Estimates, from a fitted model

# ML-estimated energy gap [electron volts]; ML-estimated thermal conductivity [W/(cm K)]; ML-estimated formation enthalpy [eV/atom]; ML-estimated Debye temperature [kelvins]; ML-estimated Vickers hardness H_V [GPa]
Ba3.2Sr0.8SbPO [I4mm, No. 107]: 1.08 0.0075 -1.70 202 2.4
Cr0.95Zr0.05Cl3 [R-3, No. 148]: 2.07 0.0198 -1.46 254 2.3
PbHfK2Se4: 1.48 0.0070 -1.27 179 1.3
Ho0.85Er0.15N: 1.70 0.0487 -1.95 478 15
AlCsS2: 4.70 0.0149 -1.60 187 1.3
NiCu2GeSe4 [I-4, No. 82]: 1.11 0.0213 -0.31 252 2.7
Na3H0.16Cu1.84O4: 1.58 0.0310 -1.27 351 3.5
Rb3Ga3Ge7S20: 3.22 0.0104 -0.81 244 3.1